Estimates, from a fitted model

# ML-estimated band-gap energy [eV]; ML-estimated bulk modulus [GPa]; ML-estimated volume per atom [Å^3]
DyGaMoO6, 3.34 134 12.25
Cd4Nd2Br3, 1.28 39.0 27.9
VHo(SeO4)2, 2.61 64 12.99
Rb2PdBr1.66F2.34, 2.00 20.0 25.7
B0.9Ga0.1As0.5Sb0.5, 1.44 117 16.62
K4Fe2O5 (P21/c, no. 14), 2.42 47.3 17.31
In0.1273Ir0.5427Se2, 0.99 52 22.3
Mg2HgTe3, 1.67 37.7 32.9